Surrogate-model predictions

{"formula": "Fddd TiGe2(111) on Fm-3m ErAs(100)", "xc": "estimated r2SCAN+rVV10", "work of separation [J/m²]": 1.1}
{"formula": "Ti2N(110)/LaOF(101)", "xc": "estimated r2SCAN+rVV10", "remark": "this method failed a lab check: work of separation", "work of separation [J/m²]": 1.7}
{"formula": "TbAs(100)/SiSe2(110)", "xc": "estimated r2SCAN+rVV10", "remark": "this method failed a lab check: work of separation", "work of separation [J/m²]": 0.3}
{"formula": "BaCu4S3(021)/cubic CuI(100)", "xc": "estimated r2SCAN+rVV10", "work of separation [J/m²]": 0.5}